Estimated by a model fitted to DFT

We ran surrogate DFT-HSE06 on the oxygen-fluorine pair (O_Si–F_i) in 4H-silicon carbide and found that its complex binding energy for O_Si[+2] + F_i[-1] ⇌ (O_Si-F_i)[+1] (positive if bound) is 3.65 eV. We ran estimated DFT-r2SCAN on Ni_i diffusion in monoclinic hafnium oxide (P2_1/c) (charge state +3) and found that its migration barrier is 3.42 eV. We ran estimated DFT-HSE06 on the magnesium-scandium pair (Mg_Al–Sc_Al) in theta-alumina and found that its complex binding energy for Mg_Al[-1] + Sc_Al[0] ⇌ (Mg_Al-Sc_Al)[-1] (positive if bound) is 0.05 eV.